Estimates from a network trained on simulations for real and hypothetical materials (not first-principles results):

We ran an ML model of a dielectric-dependent hybrid + spin-orbit coupling on the β-Al0.25In0.25Ga1.5O3/β-AlIn0.25Ga0.75O3 heterojunction, coherently strained to (001)-oriented β-Al0.25Ga1.75O3 (remark: this method failed a lab check) and found that its valence band offset of β-Al0.25In0.25Ga1.5O3 with respect to β-AlIn0.25Ga0.75O3 is 0.16 eV. When the KTaO3/SrZrO3 heterojunction, coherently strained to (001)-oriented Ca0.5Pb0.5SnO3 is calculated with an ML model of a dielectric-dependent hybrid + spin-orbit coupling (remark: this method failed a lab check), the valence band offset of KTaO3 with respect to SrZrO3 is 0.36 eV. When CaSn0.25Ti0.75O3/BiGaO3 on KNbO3(001) is calculated with an ML model of a dielectric-dependent hybrid + spin-orbit coupling (remark: this method failed a lab check), the valence band offset of CaSn0.25Ti0.75O3 with respect to BiGaO3 is -1.13 eV. When the BiAl0.5Lu0.5O3/KNbO3 heterojunction, coherently strained to (001)-oriented Y0.5Bi0.5ScO3 is calculated with an ML model of a dielectric-dependent hybrid + spin-orbit coupling (remark: this method failed a lab check), the valence band offset of BiAl0.5Lu0.5O3 with respect to KNbO3 is 0.42 eV. When the β-(In0.125Ga0.875)2O3/β-(In0.25Ga0.75)2O3 heterojunction, coherently strained to (010)-oriented β-Al0.25Ga1.75O3 is calculated with an ML model of a dielectric-dependent hybrid + spin-orbit coupling (remark: this method failed a lab check), the valence band offset of β-In0.25Ga1.75O3 with respect to β-In0.5Ga1.5O3 is -0.08 eV. When KNbO3/Sr0.5Ca0.5Sn0.25Ti0.75O3 on K0.5Ag0.5TaO3(001) is calculated with an ML model of a dielectric-dependent hybrid + spin-orbit coupling (remark: this method failed a lab check), the valence band offset of KNbO3 with respect to Sr0.5Ca0.5Sn0.25Ti0.75O3 is 0.14 eV. We ran an ML model of a dielectric-dependent hybrid + spin-orbit coupling on the Sr0.5Pb0.5TiO3/AgTa0.5Nb0.5O3 heterojunction, coherently strained to (001)-oriented PrScO3 (remark: this method failed a lab check) and found that its valence band offset of Sr0.5Pb0.5TiO3 with respect to AgTa0.5Nb0.5O3 is 0.29 eV. When the β-(Al0.625Ga0.375)2O3/β-(In0.125Ga0.875)2O3 heterojunction, coherently strained to (−201)-oriented β-Al0.25Ga1.75O3 is calculated with an ML model of a dielectric-dependent hybrid + spin-orbit coupling (remark: this method failed a lab check), the valence band offset of β-Al1.25Ga0.75O3 with respect to β-In0.25Ga1.75O3 is -0.42 eV. We ran an ML model of a dielectric-dependent hybrid + spin-orbit coupling on the β-(Al0.75Ga0.25)2O3/β-(Al0.625Ga0.375)2O3 heterojunction, coherently strained to (001)-oriented β-Al0.5Ga1.5O3 (remark: this method failed a lab check) and found that its valence band offset of β-Al1.5Ga0.5O3 with respect to β-Al1.25Ga0.75O3 is -0.08 eV. When the BaHf0.25Sn0.75O3/BaSnO3 heterojunction, coherently strained to (001)-oriented BiAl0.75Sc0.25O3 is calculated with an ML model of a dielectric-dependent hybrid + spin-orbit coupling (remark: this method failed a lab check), the valence band offset of BaHf0.25Sn0.75O3 with respect to BaSnO3 is 0.12 eV. When the La0.5Bi0.5Al0.75Sc0.25O3/CaSnO3 heterojunction, coherently strained to (001)-oriented La0.5Bi0.5AlO3 is calculated with an ML model of a dielectric-dependent hybrid + spin-orbit coupling (remark: this method failed a lab check), the valence band offset of La0.5Bi0.5Al0.75Sc0.25O3 with respect to CaSnO3 is 1.22 eV. We ran an ML model of a dielectric-dependent hybrid + spin-orbit coupling on Sr0.5Ca0.5SnO3/PbTiO3 on BiGaO3(001) (remark: this method failed a lab check) and found that its valence band offset of Sr0.5Ca0.5SnO3 with respect to PbTiO3 is -1.93 eV.